Rough figures, taken from calculations and perturbed at random.

In this work, the pairing energy for neutral defects (> 0 is attractive) for Mg_Ga–Mn_Ga in gallium mononitride at the approximate HSE06 level is about 1.16 eV.
The table lists the approximate HSE06 pairing energy for neutral defects (> 0 is attractive) for Ga_Hf–Ga_Hf in ordered Hf0.5Zr0.5O2 (Pc, monoclinic, atomically ordered alloy) (remark: the host may rearrange around Ga_Hf–Ga_Hf(0)) as 1.2 eV.
Next is Hf_Ge–V_O in hexagonal germanium(IV) oxide, where approximate HSE06 puts the pairing energy for neutral defects (> 0 is attractive) at about -1.00 eV.
The entry for As_Si–Ge_Si in alpha-quartz silicon(IV) oxide records the approximate HSE06 pairing energy for neutral defects (> 0 is attractive) as about 0.23 eV.
The table lists the approximate HSE06 pairing energy for neutral defects (> 0 is attractive) for O_i–O_i in elemental silicon as 0.62 eV.
The approximate HSE06 functional places the pairing energy for neutral defects (> 0 is attractive) for Sn_In–V_Ga in CuAu-type In0.5Ga0.5As (atomically ordered alloy) (remark: Sn_In–v_Ga can rearrange into a lower defect; v_Ga can rearrange into a lower defect) at about 1.12 eV.
If approximate HSE06 is used for Ge_Al–V_O in α-aluminum(III) oxide (remark: Ge_Al–v_O can rearrange into a lower defect), the resulting pairing energy for neutral defects (> 0 is attractive) is 1.85 eV.
With exchange and correlation described by approximate HSE06, the pairing energy for neutral defects (> 0 is attractive) for O_N–F_i in gallium mononitride (remark: F_i can rearrange into a lower defect) is about 3.57 eV.
Checked the approximate HSE06 pairing energy for neutral defects (> 0 is attractive) for Sc on Hf's site next to Sc on Hf's site in monoclinic HfO2 (P21/c) and got 1.0 eV.
In the approximate HSE06 description of Al_Si–Ga_Si in alpha-quartz silicon(IV) oxide, the pairing energy for neutral defects (> 0 is attractive) is about 0.48 eV.
Based on approximate HSE06, the pairing energy for neutral defects (> 0 is attractive) for W on In's site next to interstitial H in InGaZnO4 (P2/m, an ordered alloy) is estimated at 0.0 eV.
With exchange and correlation described by approximate HSE06, the pairing energy for neutral defects (> 0 is attractive) for Ge_Si–C_i in 4H-carborundum is about -0.9 eV.
For V_Te–V_Zn in zinc telluride (remark: v_Te can rearrange into a lower defect), the approximate HSE06 pairing energy for neutral defects (> 0 is attractive) is 2.94 eV.
For the pairing energy for neutral defects (> 0 is attractive) for Mg_Si–Na_i in quartz (silicon(IV) oxide) (P3_221, trigonal) (remark: the host may rearrange around Mg_Si(0)), the approximate HSE06 value is about 7.03 eV.
Note that the approximate HSE06 pairing energy for neutral defects (> 0 is attractive) for O_N–H_i in hexagonal boron nitride is 4.2 eV.
Going by approximate HSE06, the pairing energy for neutral defects (> 0 is attractive) for La on Hf's site next to N on O's site in HfZrO4 (Pc, an ordered alloy) should be 1.97 eV.
